Estimates, from a fitted model

# ML-estimated formation enthalpy [eV/atom]; ML-estimated room-temperature thermal conductivity [W/(m K)]; ML-estimated linear thermal expansion coefficient [ppm/°C]
LaPd4: -0.61, 38.6, 11.4
HfI2: -0.90, 2.77, 18.9
CaWF2O3: -3.01, 2.11, 13.0
CaO2: -2.26, 5.5, 16.7
VCl5: -1.08, 1.28, 31.0
Sc6TlGaSe11: -1.62, 1.16, 12.6
Sr4Al3Si10N19: -1.44, 5.4, 5.6
Sb2Te1.84Se1.16: -0.16, 1.01, 16.5
Na3PO4: -2.51, 2.47, 22.1
PbI4: -0.32, 0.454, 35.3
La2W3MoO12: -2.64, 3.04, 7.9
BaBi: -1.05, 3.83, 17.4
orthorhombic PtS3 (space group Cmcm, no. 63): -0.31, 20.5, 14.0
cubic Sr2In2.3448C0.5862 (space group I-43d, no. 220): -0.37, 2.78, 17.0
Tl5Se3: -0.32, 0.87, 22.1
Ni2CoGe: -0.24, 20.6, 14.4